Rough figures, taken from calculations and perturbed at random

Within approximate DFT-r2SCAN, diffusion of interstitial tungsten in α-quartz GeO2 (doubly positive) (remark: r2SCAN's barrier changed by +0.51 eV from the smaller supercell to the larger, so it may not be converged in the cell's size; In r2SCAN a form with the displaced host atom further from the guest, or the host further rearranged, lies up to 0.1 eV below the lowest compact form) is found to have a migration barrier along [0 0 1] of 1.93 eV. Within approximate DFT-r2SCAN, diffusion of interstitial phosphorus in MgO (singly negative) is found to have a 3D migration barrier of 1.24 eV.